LaRhPN (space group P4/nmm, tetragonal) | ML-HSE | estimated energy gap 0.00 eV
NaLiY2Cl8 (space group Cmmm) | an ML model of an optimally tuned hybrid with spin-orbit coupling | estimated energy gap 7.41 eV
Ca8Sb7VO24(O2)4 (space group P1) | ML-G0W0 with spin-orbit coupling | estimated energy gap 4.31 eV
MgSnTe2 (space group R3m, rhombohedral) | ML-HSE | estimated energy gap 1.07 eV
Ta3GeSe6 (space group P6_3/mcm, hexagonal) | ML-HSE | estimated energy gap 0.00 eV
Pt5Bi8I3 (space group C2/m, monoclinic) | ML-HSE | estimated energy gap 0.00 eV
AgAlSeS (space group Pna2_1, orthorhombic) | ML-QSGW | estimated energy gap 3.89 eV
BaVSe4 (space group Pc, monoclinic) | ML-DD-RSH-CAM with spin-orbit coupling | estimated energy gap 1.53 eV
Ra3Mo2O9 (space group Cm, monoclinic) | ML-HSE | estimated energy gap 4.02 eV
Rb3AlGa2P6S21 (space group P6_3mc, hexagonal) | ML-HSE | estimated energy gap 3.15 eV
LaBiO3 (space group P4/nmm, tetragonal) | ML-DD-r2SCANH with spin-orbit coupling | estimated energy gap 2.09 eV
TlSc(BO3)2 (space group R-3, rhombohedral) | ML-HSE | estimated energy gap 4.01 eV